Machine-learning estimates for materials that may not exist (not first-principles results):

Rb2Ga2B2P4O16(OH)2 in P1; ML-r²SCAN; ε∞ (r2SCAN) 2.52
Cs3TlW2S8 in Pc; ML-r2SCAN and r2SCAN+rVV10; high-frequency dielectric constant 4.26